Surrogate-model predictions

Nb₅Se₄(110) [I4/m] deposited on LaCd(100) [Pm3̄m]
functional: ML-estimated r2SCAN+rVV10
work of separation: 1.77 J/m²

YAlO₃(001) [Pnma] deposited on GeS(001) [Pnma]
functional: ML-estimated r2SCAN+rVV10
work of separation: 0.55 J/m²

film of CuAu(101) on antifluorite-structured Na₂O(111)
functional: ML-estimated r2SCAN+rVV10
remark: this method failed a lab check: a work of adhesion's change between two substrates
work of separation: 0.64 J/m²

Pt₃Te₄(0001) [R3̄m] deposited on InSiTe₃(0001) [P3̄1m]
functional: ML-estimated r2SCAN+rVV10
remark: this method failed a lab check: work of separation
work of separation: 0.45 J/m²